* Al$_2$AsP in P-4m2, antisite P on the Al sublattice (P$_{Al}$): ML-DD-RSH-CAM (remark: further charges may be stable) (0/-1) acceptor level above the valence band 2.21 eV
* ZnSnP$_{14}$ in Pnma, C substituting for P (C$_{P}$): ML-hybrid DFT (HSE06) (remark: further charges may be stable) (0/-1) acceptor level above the valence band 0.49 eV
* Rb$_3$Tl$_3$SnO$_8$ in R-3m, Rb-site vacancy (V$_{Rb}$): ML-r2SCAN with HSE06 band edges (remark: further charges may be stable) (0/-1) acceptor level above the valence band 0.70 eV
* MgIn$_2$S$_4$ (magnesium indium sulfide) in P-1, S-site vacancy (V$_{S}$): ML-r2SCAN+rVV10 with HSE06 band edges (remark: further charges may be stable) (0/-1) acceptor level above the valence band 2.46 eV
* Hf$_7$ZrO$_{16}$ in P1, Zr-site vacancy (V$_{Zr}$): ML-hybrid DFT (HSE06) (remark: further charges may be stable) (0/-1) acceptor level above the valence band 1.56 eV
* Bi$_2$Te$_2$Se in R-3m, P substituting for Te (P$_{Te}$): ML-hybrid DFT (HSE06) (remark: further charges may be stable) (0/-1) acceptor level above the valence band 0.00 eV
* Sr$_3$P$_6$O$_6$N$_8$ in P-3, Y substituting for N (Y$_{N}$): ML-hybrid DFT (HSE06) (remark: further charges may be stable) (0/-1) acceptor level above the valence band 4.05 eV
* Zn$_3$BeSe$_4$ in P-43m, Co substituting for Zn (Co$_{Zn}$): ML-r2SCAN with HSE06 band edges (remark: further charges may be stable) (0/-1) acceptor level above the valence band 2.33 eV
* BaO (barium oxide) in Fm-3m, K substituting for Ba (K$_{Ba}$): ML-DD-RSH-CAM (remark: further charges may be stable) (0/-1) acceptor level above the valence band 1.17 eV
* CsNa$_2$BO$_3$ in Pmmn, O self-interstitial (O$_{i}$): ML-hybrid DFT (HSE06) (remark: further charges may be stable) (0/-1) acceptor level above the valence band 2.54 eV
* CaSc$_2$O$_4$ (calcium scandate) in Cmcm, C substituting for O (C$_{O}$): ML-r2SCAN with HSE06 band edges (remark: further charges may be stable) (0/-1) acceptor level above the valence band 2.83 eV
* SrAl$_2$Sb$_2$O$_7$ in R32, F substituting for O (F$_{O}$): ML-DD-RSH-CAM (remark: further charges may be stable) (0/-1) acceptor level above the valence band 4.72 eV
* Mg$_3$HfO$_2$(BO$_3$)$_2$ in P2$_1$/c, antisite B on the Mg sublattice (B$_{Mg}$): ML-r2SCAN with HSE06 band edges (remark: further charges may be stable) (0/-1) acceptor level above the valence band 5.53 eV
* Cu$_2$B$_2$SeS$_3$ in C2, C substituting for Se (C$_{Se}$): ML-r2SCAN with HSE06 band edges (remark: further charges may be stable) (0/-1) acceptor level above the valence band 0.38 eV
* Ba2CuInS4 in Pna21, Mg on In's site: ML-r2SCAN with HSE06 band edges (remark: further charges may be stable) (0/-1) acceptor level above the valence band 0.42 eV
* YWN$_3$ in C2/c, H at an interstitial site (H$_{i}$): ML-DD-RSH-CAM (remark: further charges may be stable) (0/-1) acceptor level above the valence band 3.33 eV